The (1 1 2) face of SrPdGa2Ge [Cmcm] was studied in ML-RPBE, where its adsorption energy of O by RPBE equals -0.60 eV.
The (1 0 0) face of AgAlSnS4 [I-4] was studied in ML-r2SCAN meta-GGA, where its ionization potential equals 6.44 eV.